Learned estimates of DFT results for materials that may not exist

Formula & Space group & Functional & Density [g/cm3] \\
\hline
rhombohedral Ca₈In₂Pt & #148 & ML-DFT (r2SCAN) & 3.50 \\